Estimated by a model fitted to DFT

cubic SrTe (100) deposited on cubic RuSi (100) / estimated r2SCAN+rVV10 / work of separation 1.48 J/m²
Im-3m Nb(100) on P63/mcm Y5Ge3(10-10) / estimated r2SCAN+rVV10 / work of separation 2.93 J/m²
Fm-3m ThN(100) on P4/nmm LaCuOS(001) / estimated r2SCAN+rVV10 (remark: this method failed a lab check: work of separation) / work of separation 2.06 J/m²
cubic ScPt (111) deposited on cubic GaAs (111)A / estimated r2SCAN+rVV10 (remark: this method failed a lab check: work of separation) / work of separation 2.25 J/m²
Fd-3m LaMg2(111) on I-4 Ni3P(110) / estimated r2SCAN+rVV10 / work of separation 2.65 J/m²
cubic CeO2 (111) deposited on orthorhombic GeSe (100) / estimated r2SCAN+rVV10 / work of separation 0.61 J/m²
tetragonal Ca4As2O (001) deposited on cubic ScPtSb (110) / estimated r2SCAN+rVV10 / work of separation 1 J/m²
orthorhombic Nb3B4 (001) deposited on orthorhombic ZrSi (111) / estimated r2SCAN+rVV10 / work of separation 3.71 J/m²